Machine-learning estimates, not calculations

{"compound": "Pnnm CrB4(001) on P63mc ZnO(10-10)", "method": "ML-r2SCAN+rVV10", "remark": "this method failed a lab check: work of separation", "work of separation (WoS) [J/m2]": 2.16}
{"compound": "Sr3SnO(100) on Cs2S(100)", "method": "ML-r2SCAN+rVV10", "remark": "this method failed a lab check: work of separation", "work of separation (WoS) [J/m2]": 0.48}